Estimates for ideal, clean interfaces

ML-r2SCAN+rVV10 run on Ir(001) on MoC(10−10) (remark: this method has passed no lab check, and failed one on pairs that react) finished: work of separation = 5.35 J/m²
ML-r2SCAN+rVV10 run on Pmmn Cu3Al(100) on Fd-3m Ti2C(111) finished: work of separation = 4.09 J/m²
ML-r2SCAN+rVV10 run on FeCo(110)/TlSbTe2(0001) (remark: this method failed a lab check: work of separation) finished: work of separation = 0.77 J/m²
ML-r2SCAN+rVV10 run on Os(10-11)/YB2(10-11) finished: work of separation = 4.14 J/m²
ML-r2SCAN+rVV10 run on NbPd3(101)/ScPdSb(110) (remark: this method failed a lab check: work of separation) finished: work of separation = 2.85 J/m²
ML-r2SCAN+rVV10 run on TbTe(100)/LaOS(201) (remark: this method failed a lab check: work of separation) finished: work of separation = 1.41 J/m²
ML-r2SCAN+rVV10 run on Pt2Si(112)/perovskite CaSnO3(100) (remark: this method failed a lab check: work of separation) finished: work of separation = 1.73 J/m²
ML-r2SCAN+rVV10 run on Nb2B3(010)/CuBS2(101) (remark: this method failed a lab check: work of separation) finished: work of separation = 2.6 J/m²
ML-r2SCAN+rVV10 run on I4/m Ti5Se4(100) on Pm-3m LuPd(100) finished: work of separation = 1.54 J/m²
ML-r2SCAN+rVV10 run on Au(100)/TaRuSb(110) (remark: this method failed a lab check: work of separation) finished: work of separation = 2.83 J/m²
ML-r2SCAN+rVV10 run on fcc Co(100)/RuTe2(100) (remark: this method failed a lab check: work of separation) finished: work of separation = 1.73 J/m²
ML-r2SCAN+rVV10 run on cubic CdSe(100)/RuSe2(100) finished: work of separation = 0.95 J/m²
ML-r2SCAN+rVV10 run on LiPb(01-12)/NaBr(110) (remark: this method failed a lab check: work of separation) finished: work of separation = 0.41 J/m²
ML-r2SCAN+rVV10 run on Nb3Te(110)/ScPt(110) finished: work of separation = 3.26 J/m²
ML-r2SCAN+rVV10 run on Ho2O2Se(0001)/monoclinic HfO2(10-1) finished: work of separation = 1.8 J/m²
ML-r2SCAN+rVV10 run on P21/m TaSe3(10-2) on Pnma SrGd2O4(001) (remark: this method failed a lab check: work of separation) finished: work of separation = 0.91 J/m²
ML-r2SCAN+rVV10 run on Hf3Te2(001)/BaTiF6(10-10) (remark: this method failed a lab check: work of separation) finished: work of separation = 0.22 J/m²
ML-r2SCAN+rVV10 run on P63/mmc La(0001) on Cm ScAl3N4(010) [wurtzite (11-20)] (remark: this method failed a lab check: work of separation) finished: work of separation = 1.88 J/m²
ML-r2SCAN+rVV10 run on GdNbO4(110)/FeAs2(001) finished: work of separation = 1.16 J/m²
ML-r2SCAN+rVV10 run on ThSe(100)/Cu2S(101) (remark: this method failed a lab check: work of separation) finished: work of separation = 1.03 J/m²
ML-r2SCAN+rVV10 run on Fm-3m Na2S(111) on Cmc21 Ca3Ti2O7(100) finished: work of separation = 0.7 J/m²
ML-r2SCAN+rVV10 run on NdB6(111)/Pt(111) finished: work of separation = 3.38 J/m²
ML-r2SCAN+rVV10 run on Ta(110) on Sn-terminated SrSnO3(010) (remark: this method failed a lab check: a work of adhesion's change between two substrates) finished: work of separation = 3.89 J/m²
ML-r2SCAN+rVV10 run on C2/c LuNbO4(010) on Immm K2PtS2(001) finished: work of separation = 0.38 J/m²